Estimated by a model fitted to DFT

compound; space group; system; method; result
ZrO2; P42/nmc; Cr migration by the interstitial mechanism, tetragonal, charge +4; estimated DFT (r2SCAN); migration barrier 2.3 eV
diamond cubic Si; Fd-3m; Pd on Si's site next to Sn on Si's site; ML-predicted hybrid DFT (HSE06); binding energy for neutral pair from neutral constituents (isolated defects minus complex) 0.24 eV